Estimated by a model fitted to DFT

formula	theory	remark	interfacial work of separation [J m-2]
orthorhombic Ru5Si3(010) on monoclinic As2Te3(100)	ML-predicted r2SCAN+rVV10	this method failed a lab check: work of separation	1.6
tetragonal MnIr(110) on cubic Cu3Au(111)	ML-predicted r2SCAN+rVV10	-	3.5
bcc Ta(110) on monoclinic Y2Si2O7(110)	ML-predicted r2SCAN+rVV10	this method failed a lab check: work of separation	1.6
Au(001) on HfSiO4(101) (zircon type)	ML-predicted r2SCAN+rVV10	this method failed a lab check: a work of adhesion's change between two substrates	1
Nb(110) on SnO(001) (litharge type)	ML-predicted r2SCAN+rVV10	this method failed a lab check: a work of adhesion's change between two substrates	1.4
Cmcm HfSi2(010) on Fm-3m Pd(100)	ML-predicted r2SCAN+rVV10	-	4.7
P63/mmc NiAs(10-10) on P-62m Pd2Si(11-21)	ML-predicted r2SCAN+rVV10	-	1.9
rock-salt NdTe(100) on orthorhombic NiSi(001)	ML-predicted r2SCAN+rVV10	-	1.7
fcc Cu(111) on orthorhombic Ba5Sb4(100)	ML-predicted r2SCAN+rVV10	this method failed a lab check: work of separation	1.7
c-BN(100) on cubic SrCl2(111)	ML-predicted r2SCAN+rVV10	-	0.3
tetragonal MnIr(110) on antifluorite Rh2P(110)	ML-predicted r2SCAN+rVV10	-	4.1
MoSi2-type TaNi2(001) on post-perovskite CaPtO3(010)	ML-predicted r2SCAN+rVV10	this method failed a lab check: work of separation	3.4
FeB-type ZrGe(110) on orthorhombic ZrPtGe(100)	ML-predicted r2SCAN+rVV10	-	3.3
B2 VTc(110) on hexagonal WN(10-10)	ML-predicted r2SCAN+rVV10	-	3.6
Fm-3m ThGe(100) on Cmcm TiSi2(001)	ML-predicted r2SCAN+rVV10	-	1.9
trigonal Ti6O(0001) on cubic YZn(111)	ML-predicted r2SCAN+rVV10	-	3.2
orthorhombic HfTe5(010) on hexagonal CdS(0001)B	ML-predicted r2SCAN+rVV10	this method failed a lab check: work of separation	0.3
orthorhombic Cu3Ge(001) on CsCl-type TbZn(100)	ML-predicted r2SCAN+rVV10	-	2.9
marcasite-type NiSb2(101) on fcc Au(100)	ML-predicted r2SCAN+rVV10	-	1.8
tetragonal MoSi2(001) on L12 NbRh3(100)	ML-predicted r2SCAN+rVV10	-	5
cubic CdTe(110) on rhombohedral CuInO2(01-12)	ML-predicted r2SCAN+rVV10	-	0.5
cubic BaMoO3(110) on cubic RhSi(110)	ML-predicted r2SCAN+rVV10	-	1.4
1T'-MoTe2(001) on chalcopyrite CaGeN2(110)	ML-predicted r2SCAN+rVV10	this method failed a lab check: work of separation	0.4
Al(111) on Ti-ended Ti2GaC(0001) (211 MAX type)	ML-predicted r2SCAN+rVV10	this method has passed no lab check, and failed one on pairs that react	3.7